Surrogate-model predictions

crystal; system; theory; remark; +1/0 level, VBM-referenced [eV]
rhombohedral LaAlO3; nearest-neighbor pair of Zr substituting for La and W replacing a La atom; ML-estimated HSE06; shallow levels aren't counted; 4.46